K2Ag2ThTe4 in C2/m was studied in ML-r2SCAN+rVV10, where its estimated lowest direct energy gap with spin–orbit effects equals 0.87 eV. Ac3Al2RhO9 in P-3m1 was studied in ML-r2SCAN meta-GGA, where its estimated lowest direct energy gap with spin–orbit effects equals 2.21 eV. Within ML-r2SCAN+rVV10, SrSnTeSe in Pmm2 is found to have an estimated lowest direct energy gap with spin–orbit effects of 0.35 eV. Within ML-GW (G0W0@r2SCAN), SrMgIn4Ge2O12 in P3 is found to have an estimated lowest direct energy gap with spin–orbit effects of 4.12 eV. BaAgN in I4_1md was studied in ML-HSE06 hybrid DFT, where its estimated lowest direct energy gap with spin–orbit effects equals 0.90 eV. K3N3O6(BO3)2 in P-62m was studied in ML-HSE06 hybrid DFT, where its estimated lowest direct energy gap with spin–orbit effects equals 4.89 eV. Ba3NiPb2O6 in P-3m1 was studied in ML-r2SCAN meta-GGA, where its estimated lowest direct energy gap with spin–orbit effects equals 1.79 eV. CaMgSe2 in Fd-3m was studied in ML-r2SCAN+rVV10, where its estimated lowest direct energy gap with spin–orbit effects equals 2.66 eV. Within ML-HSE06 hybrid DFT, Na3Bi3Te2SeO3 in P3 is found to have an estimated lowest direct energy gap with spin–orbit effects of 1.06 eV. Within ML-r2SCAN meta-GGA, NdBi2BrO4 in P-43n (remark: 4f levels left out) is found to have an estimated lowest direct energy gap with spin–orbit effects of 2.01 eV. Within ML-r2SCAN+rVV10, SrAg2SnSeS3 in P1 is found to have an estimated lowest direct energy gap with spin–orbit effects of 0.94 eV. RbScPo2 in R-3m was studied in ML-r2SCAN+rVV10, where its estimated lowest direct energy gap with spin–orbit effects equals 0.70 eV. Within ML-HSE06 hybrid DFT, Rb5BiBr6 in C2/m is found to have an estimated lowest direct energy gap with spin–orbit effects of 2.47 eV. RbIn3Te6S in I4mm was studied in ML-r2SCAN+rVV10, where its estimated lowest direct energy gap with spin–orbit effects equals 1.09 eV. Mg2ZnAs2 in P4_2mc was studied in ML-r2SCAN meta-GGA, where its estimated lowest direct energy gap with spin–orbit effects equals 1.04 eV. NaInSe2 in R-3m was studied in ML-r2SCAN meta-GGA, where its estimated lowest direct energy gap with spin–orbit effects equals 1.70 eV. K2Se in Fm-3m was studied in ML-r2SCAN+rVV10, where its estimated lowest direct energy gap with spin–orbit effects equals 2.42 eV. Mg21Ni3Hg4O32 in P-1 was studied in ML-GW (G0W0@r2SCAN), where its estimated lowest direct energy gap with spin–orbit effects equals 2.02 eV. Sr3GeO in Pm-3m was studied in ML-GW (G0W0@HSE06), where its estimated lowest direct energy gap with spin–orbit effects equals 0.48 eV. HgCdS2 in I-42d was studied in ML-HSE06 hybrid DFT, where its estimated lowest direct energy gap with spin–orbit effects equals 1.18 eV. BaTiN2 in P63/mmc was studied in ML-HSE06 hybrid DFT, where its estimated lowest direct energy gap with spin–orbit effects equals 1.40 eV. Ca2ZrS4 in Pbam was studied in ML-r2SCAN meta-GGA, where its estimated lowest direct energy gap with spin–orbit effects equals 1.65 eV. Ca2Al4ZnSiP4Se5 in P-1 was studied in ML-GW (G0W0@r2SCAN), where its estimated lowest direct energy gap with spin–orbit effects equals 3.05 eV. AlHg2BS4 in I-4 was studied in ML-r2SCAN meta-GGA, where its estimated lowest direct energy gap with spin–orbit effects equals 1.51 eV. Within ML-HSE06 hybrid DFT, TiOsSn in F-43m is found to have an estimated lowest direct energy gap with spin–orbit effects of 1.06 eV. Within ML-HSE06 hybrid DFT, B6Sb4O12Te3 in Fd-3m is found to have an estimated lowest direct energy gap with spin–orbit effects of 1.87 eV. Na6Sn2S7 in C2/c was studied in ML-r2SCAN meta-GGA, where its estimated lowest direct energy gap with spin–orbit effects equals 2.62 eV. SnAs2O6 in P2_1/c was studied in ML-HSE06 hybrid DFT, where its estimated lowest direct energy gap with spin–orbit effects equals 4.72 eV. Na6W6O19(TeO3)2 in C2 was studied in ML-r2SCAN meta-GGA, where its estimated lowest direct energy gap with spin–orbit effects equals 3.14 eV. Ca2ScO3I in R-3 was studied in ML-r2SCAN+rVV10, where its estimated lowest direct energy gap with spin–orbit effects equals 4.01 eV. Within ML-HSE06 hybrid DFT, Zr3In3As3P3O25 in P1 is found to have an estimated lowest direct energy gap with spin–orbit effects of 1.91 eV.